Machine-learning estimates, not calculations

ML-predicted r2SCAN+rVV10 gives FeB(110)/CuSe2(101) a work of separation of 1.94 J/m².
ML-predicted r2SCAN+rVV10 predicts that Na(110) deposited on SnO2(110) (remark: this method failed a lab check: a work of adhesion's change between two substrates) has a work of separation of 1.85 J/m².
ML-predicted r2SCAN+rVV10 predicts that Mn3Ga(001)/AuZn(111) has a work of separation of 2.84 J/m².
ML-predicted r2SCAN+rVV10 predicts that Ti3AlC(100)/Ni3Sn4(100) has a work of separation of 3.11 J/m².
ML-predicted r2SCAN+rVV10 gives CaZrO3(010)/Sr3As4(110) a work of separation of 1.05 J/m².
ML-predicted r2SCAN+rVV10 predicts that Ta3Al2C(100)/TaO2(110) has a work of separation of 2.8 J/m².
ML-predicted r2SCAN+rVV10 gives LiF(100)/LaLuO3(100) a work of separation of 0.67 J/m².
ML-predicted r2SCAN+rVV10 gives PtGe2(101)/Rb2HgO2(001) (remark: this method failed a lab check: work of separation) a work of separation of 0.36 J/m².
ML-predicted r2SCAN+rVV10 predicts that P6/mmm NbAu2(11-20) on Fm-3m K2SiF6(110) (remark: this method failed a lab check: work of separation) has a work of separation of 0.87 J/m².
ML-predicted r2SCAN+rVV10 predicts that IrGe(001)/SrSn2As2(0001) has a work of separation of 1.24 J/m².
ML-predicted r2SCAN+rVV10 gives Al(110)/TaSb2(10-1) a work of separation of 1.18 J/m².
ML-predicted r2SCAN+rVV10 gives PdSi(011)/Ti2GaN(0001) a work of separation of 3.98 J/m².
ML-predicted r2SCAN+rVV10 gives Ir(110)/CoGe2(201) a work of separation of 4.53 J/m².
ML-predicted r2SCAN+rVV10 predicts that Pt2Te3(0001)/TiO2(101) [I41/amd] (remark: this method failed a lab check: work of separation) has a work of separation of 0.33 J/m².
ML-predicted r2SCAN+rVV10 gives AgMg(110) deposited on Ta3N5(011) (remark: this method failed its lab check) a work of separation of 1.13 J/m².
ML-predicted r2SCAN+rVV10 predicts that YSi(001)/monoclinic HfO2(10-1) (remark: this method failed a lab check: work of separation) has a work of separation of 1.59 J/m².